Estimated by a model fitted to DFT

PdGe(111) (Pnma) with a CuS(0001) (P63/mmc) overlayer
functional: ML-r2SCAN+rVV10
work of separation: 1.6 J/m²